Estimates, from a fitted model

# ML-estimated melting temperature T_m [K]; ML-estimated atomic volume [Å³ per atom]; ML-estimated bulk modulus B [gigapascals]; ML-estimated shear modulus [GPa]; ML-estimated Young's modulus [GPa]
MoCl6: 394, 25.9, 11.3, 6.8, 17
GaN2: 1391, 9.41, 227, 141, 350
Ag2HgGeSe4: 986, 25.8, 47.0, 14.2, 39
Tl6GaSI7: 627, 37.9, 15.2, 6.8, 18
YbHg3: 920, 23.5, 53, 18.8, 51
SrEu2Te4: 1476, 34.4, 37.9, 17.0, 43
Ti0.1904Nb0.7616B2 [P6/mmm]: 3212, 8.86, 274, 229, 554
RbN9: 446, 15.35, 16.2, 8.3, 21
CoPtSi: 1426, 12.62, 232, 82, 220
Lu2Sn: 2103, 26.0, 70, 41.9, 110
In2P: 768, 24.3, 50, 23.8, 62
Hf4CoGa12: 1324, 16.73, 109, 64, 160
TeBr4 [C2/c]: 454, 35.3, 10.5, 5.7, 15
SrBiBr5: 725, 33.8, 17.6, 8.3, 22
Sr3Hf2TiW3O15: 1980, 12.79, 155, 74, 190
Sb2Dy: 1551, 26.8, 62, 32.4, 80
Ba2IP: 1561, 40.2, 26.7, 15.1, 38
Pr3Sn5: 1443, 27.6, 59, 31.1, 80
Cs17Co2Te6Cl9: 850, 42.1, 14.5, 6.8, 18
SnMoO3: 1207, 14.15, 53, 35.3, 90
SrFe2(SiO4)2: 1592, 12.81, 91, 42.6, 110
RbFeI3: 769, 37.1, 14.3, 6.6, 17
Sc5Hf2: 1716, 24.0, 65, 33.8, 90
CsPt5: 1703, 19.44, 143, 56, 150
Zn2Cd: 630, 17.34, 56, 31.5, 80
ClO: 157, 21.2, 6.7, 4.23, 11
Ca3H3Br5Cl2: 689, 24.0, 21.0, 10.4, 26
Nd0.97Pr0.03Br3: 983, 29.5, 30.6, 14.0, 36
LiCaCl3: 818, 22.7, 28.8, 14.3, 36
Eu3PbS4: 1917, 26.4, 56, 32.9, 80
Cl6GeRb2 [Fm-3m]: 735, 27.2, 13.2, 6.8, 17
Zn3Cs6FeCl14: 746, 31.0, 17.2, 7.6, 20